Estimated by a model fitted to DFT

With ML-estimated DFT-HSE06, we obtain for a complex of C-site Ta and a Si vacancy (Ta_C–V_Si) in 4H-SiC an association energy (positive = bound) for Ta_C⁺ + V_Si⁰ ⇌ (Ta_C–V_Si)⁺ of 4.3 eV. Calculations on a complex of Ti-site Ge and Ti-site Y (Ge_Ti–Y_Ti) in antiferrodistortive TiSrO₃ with surrogate DFT-HSE06 yield an association energy (positive = bound) for Fermi level at the host's own trapped hole's level of -0.1 eV. With surrogate DFT-HSE06, we obtain for a complex of O-site Si and Zn-site Ti (Si_O–Ti_Zn) in ZnGaInO₄ [P2/m, #10] (ordered mixed crystal) an association energy (positive = bound) for Si_O²⁺ + Ti_Zn²⁺ ⇌ (Si_O–Ti_Zn)⁴⁺ of -1.05 eV. With surrogate DFT-r2SCAN, we obtain for interstitial Ba diffusion in C [Fd3̄m, #227] (diamond-cubic, q=+2) a migration barrier of 2.96 eV. With surrogate DFT-HSE06, we obtain for a complex of Si-site Sc and a F interstitial defect (Sc_Si–Fᵢ) in alpha-quartz SiO₂ (remark: shallow levels aren't counted) a (0/-) charge transition level above the VBM of 2.11 eV. Calculations on W on Ga's site next to interstitial Co in CuAu-I ordered InGaAs2 [P-4m2] (an ordered alloy) with ML-DFT-HSE06 (remark: shallow levels aren't counted) yield a (+/0) charge transition level above the VBM of 0.57 eV. With ML-estimated DFT-HSE06, we obtain for Ga on Zr's site next to In on Zr's site in HfZrO4 [Pc] (an ordered alloy) an association energy (positive = bound) for Ga_Zr⁺ + In_Zr⁰ ⇌ (Ga_Zr–In_Zr)⁺ of 0.85 eV. With estimated DFT-HSE06, we obtain for a complex of Hf-site Ag and a Fe interstitial defect (Ag_Hf–Feᵢ) in HfO₂ [Pca2₁, #29] an association energy (positive = bound) for Ag_Hf³⁻ + Feᵢ⁰ ⇌ (Ag_Hf–Feᵢ)³⁻ of 0.59 eV. With surrogate DFT-r2SCAN, we obtain for vacancy-assisted diffusion of substitutional Ru on Ge sites in Ge [Fd3̄m, #227] (diamond-cubic, q=-1) a migration barrier of 1.15 eV. With ML-DFT-HSE06, we obtain for a complex of Ga-site Zr and a Ga vacancy (Zr_Ga–V_Ga) in cubic GaAs an association energy (positive = bound) for Zr_Ga⁺ + V_Ga³⁻ ⇌ (Zr_Ga–V_Ga)²⁻ of 1.05 eV. With surrogate DFT-HSE06, we obtain for interstitial Zn diffusion in AlAs [F4̄3m, #216] (zinc-blende, q=0) a migration barrier of 0.87 eV. With estimated DFT-r2SCAN, we obtain for vacancy-assisted diffusion of substitutional Hf on Y sites in YOF [R3̄m, #166] (rhombohedral, q=-2) a migration barrier of 3.19 eV. With ML-estimated DFT-HSE06, we obtain for a complex of Ga-site Sc and a native O interstitial (Sc_Ga–Oᵢ) in beta-Ga₂O₃ an association energy (positive = bound) for neutral pair from neutral constituents of 0.37 eV. With estimated DFT-HSE06, we obtain for a complex of Al-site Ba and La-site Sn (Ba_Al–Sn_La) in rhombohedral AlLaO₃ [R3̄c, #167] (remark: shallow levels aren't counted) a (2+/+) charge transition level above the VBM of 0.97 eV. With ML-DFT-r2SCAN, we obtain for Cu migration by the vacancy mechanism in BAs [F-43m] (zinc-blende, on B's site, paired with a vacancy of B, charge -1) a migration barrier of 3.52 eV. Calculations on a complex of N-site C and Al-site Fe (C_N–Fe_Al) in wurtzite AlN [P6₃mc, #186] with surrogate DFT-HSE06 yield an association energy (positive = bound) for neutral pair from neutral constituents of 0.88 eV.